Values estimated by a neural network for possibly hypothetical materials (not first-principles results)

Crystal & Space group & Case & Method & ΔE for site exchange of a nearby atom pair [eV] \\
\hline
Tb2MoW3O12 & Pnma & Mo and W on each other's sites, charge: 0 & ML-r2SCAN+rVV10 & 0.04 \\
Ba$_2$SrSc$_3$Mn$_3$O$_{18}$ & P312 & scandium–manganese anti-site defect pair, charge: 0 & ML-r2SCAN+U & 0.85 \\
indium monobismuthide (InBi) & P4/nmm & bismuth–indium anti-site defect pair, charge: 0 & ML-r2SCAN+rVV10 & 0.75 \\
Pd$_8$AuAl$_2$ & C2/m & aluminum–gold anti-site defect pair, charge: 0 & ML-r2SCAN meta-GGA & 0.27 \\
K$_5$Ca & Cmmm & potassium–calcium anti-site defect pair, charge: 0 & ML-r2SCAN meta-GGA & -0.16 \\
CuRh$_3$ & Pm$\bar{3}$m & copper–rhodium anti-site defect pair, charge: 0 & ML-r2SCAN meta-GGA & 0.09 \\
Ba$_2$MgZnNi$_4$Sn$_2$ & I$\bar{4}$m2 & tin–nickel anti-site defect pair, charge: 0 & ML-r2SCAN meta-GGA & 1.20 \\
lanthanum(III) molybdate (La$_2$Mo$_3$O$_{12}$) & Pbcn & molybdenum–lanthanum anti-site defect pair, charge: 0 & ML-r2SCAN meta-GGA & 5.61 \\
TiSnF$_6$ & P2/c & tin–titanium anti-site defect pair, charge: 0 & ML-r2SCAN+rVV10 & 2.20 \\
K$_2$CdO$_2$ & Pbcn & cadmium–potassium anti-site defect pair, charge: 0 & ML-r2SCAN meta-GGA & 1.17 \\
SnMg7Te8 & R3m & Mg and Sn on each other's sites, charge: 0 & ML-r2SCAN+rVV10 & -0.28 \\
SbY$_2$O$_4$ & Pnma & antimony–yttrium anti-site defect pair, charge: 0 & ML-r2SCAN meta-GGA & 2.18 \\
La$_2$Cu$_7$Al$_{12}$ & P$\bar{3}$ & copper–lanthanum anti-site defect pair, charge: 0 & ML-r2SCAN meta-GGA & 3.53 \\
Na$_2$CuScF$_7$ & C2/c & copper–scandium anti-site defect pair, charge: 0 & ML-r2SCAN meta-GGA & 0.56 \\
In3GaSb4 & P-43m & Ga and In on each other's sites, charge: 0 & ML-r2SCAN+rVV10 & -0.10 \\
Lu2RuO5 & Pnma & Lu and Ru on each other's sites, charge: 0 & ML-r2SCAN meta-GGA & 3.04 \\
PdNb & Pnma & niobium–palladium anti-site defect pair, charge: 0 & ML-r2SCAN meta-GGA & 1.20 \\
Ba4In8Fe3CuAgRh3 & P-4m2 & Ag and Rh on each other's sites, charge: 0 & ML-r2SCAN meta-GGA & -0.09 \\
ScRuSi & P-62m & Ru and Sc on each other's sites, charge: 0 & ML-r2SCAN meta-GGA & 3.19 \\
La4Se3S & Pm-3m & Se and S on each other's sites, charge: 0 & ML-r2SCAN+rVV10 & 0.16 \\
La4Tb5ScTe5S7 & R-3m & Sc and La on each other's sites, charge: 0 & ML-r2SCAN meta-GGA & 0.26 \\
Mg$_2$In$_8$Bi & P4/mmm & indium–magnesium anti-site defect pair, charge: 0 & ML-r2SCAN meta-GGA & 0.11 \\
YAu2ZnAl2 & P2/m & Au and Y on each other's sites, charge: 0 & ML-r2SCAN meta-GGA & 2.44 \\
BaP$_{10}$ & Cmc2$_1$ & barium–phosphorus anti-site defect pair, charge: 0 & ML-r2SCAN+rVV10 & 3.31 \\